Estimated by a model fitted to DFT

{"formula": "monoclinic ZrO₂", "case": "Mn–Li defect pair (Mn(Zr)–Liᵢ)", "xc": "estimated HSE06 hybrid DFT", "remark": "shallow levels aren't counted", "(+1/0) charge transition level above the VBM [eV]": 1.62}
{"formula": "w-AlN", "case": "Ti–Cl defect pair (Ti(Al)–Clᵢ)", "xc": "ML-HSE06 hybrid DFT", "remark": "shallow levels aren't counted", "(0/-1) charge transition level above the VBM [eV]": 4.11}
{"formula": "quartz-type GeO₂", "case": "Ta–Y defect pair (TaGe–YGe)", "xc": "ML-estimated HSE06 hybrid DFT", "remark": "shallow levels aren't counted", "(+2/+1) charge transition level above the VBM [eV]": 0.72}
{"formula": "alpha-quartz SiO₂", "case": "Cu–K defect pair (Cu(Si)–Kᵢ)", "xc": "ML-estimated HSE06 hybrid DFT", "remark": "shallow levels aren't counted", "(+1/0) charge transition level above the VBM [eV]": 0.63}
{"formula": "4H-SiC", "case": "substitutional Sn impurity at the Si site neighboring a substitutional vanadium impurity at the Si site", "xc": "ML-estimated HSE06 hybrid DFT", "remark": "shallow levels aren't counted", "(+1/0) charge transition level above the VBM [eV]": 1.11}
{"formula": "h-BN", "sg": "P6₃/mmc, hexagonal", "case": "K–Mn defect pair (Kᵢ–Mnᵢ)", "xc": "ML-HSE06 hybrid DFT", "remark": "shallow levels aren't counted", "(+3/+2) charge transition level above the VBM [eV]": 1.33}
{"formula": "beta-Si₃N₄", "case": "C–S defect pair (CSi–SN)", "xc": "ML-predicted HSE06 hybrid DFT", "remark": "shallow levels aren't counted", "(+1/0) charge transition level above the VBM [eV]": 3.13}
{"formula": "tetragonal HfSiO₄", "sg": "I4₁/amd, tetragonal", "case": "Al–Na defect pair (Al(Si)–Naᵢ)", "xc": "ML-estimated HSE06 hybrid DFT", "remark": "shallow levels aren't counted", "(0/-2) charge transition level above the VBM [eV]": 6.65}
{"formula": "monoclinic HfO₂", "case": "In–Ni defect pair (InHf–NiHf)", "xc": "estimated HSE06 hybrid DFT", "remark": "shallow levels aren't counted", "(-2/-3) charge transition level above the VBM [eV]": 1.94}
{"formula": "α-GaN", "case": "Cd–Zr defect pair (CdGa–ZrGa)", "xc": "estimated HSE06 hybrid DFT", "remark": "shallow levels aren't counted", "(+1/0) charge transition level above the VBM [eV]": 0.07}
{"formula": "cubic GaAs", "case": "Mo–Cu defect pair (Mo(Ga)–Cuᵢ)", "xc": "surrogate HSE06 hybrid DFT", "remark": "shallow levels aren't counted", "(+2/+1) charge transition level above the VBM [eV]": 0.41}
{"formula": "2H-WS₂", "sg": "P6₃/mmc, hexagonal", "case": "Ga–Li defect pair (Ga(S)–Liᵢ)", "xc": "ML-HSE06 hybrid DFT", "remark": "shallow levels aren't counted", "(+1/0) charge transition level above the VBM [eV]": 0.24}
{"formula": "tetragonal TiSrO₃", "sg": "I4/mcm, tetragonal", "case": "C–Y defect pair (CO–YTi)", "xc": "surrogate HSE06 hybrid DFT", "remark": "shallow levels aren't counted", "(-1/-2) charge transition level above the VBM [eV]": 2.88}
{"formula": "rhombohedral AlLaO₃", "case": "B–C defect pair (B(Al)–Cᵢ)", "xc": "ML-HSE06 hybrid DFT", "remark": "shallow levels aren't counted", "(0/-1) charge transition level above the VBM [eV]": 4.07}
{"formula": "rutile SnO₂", "case": "Ag–vacancy defect pair (AgSn–VO)", "xc": "ML-estimated HSE06 hybrid DFT", "remark": "shallow levels aren't counted", "(+1/0) charge transition level above the VBM [eV]": 0.69}
{"formula": "HfZrO4", "sg": "Pc", "case": "S on O's site next to a vacancy of O, an ordered alloy", "xc": "ML-HSE06 hybrid DFT", "remark": "shallow levels aren't counted", "(+8/+6) charge transition level above the VBM [eV]": 0.8}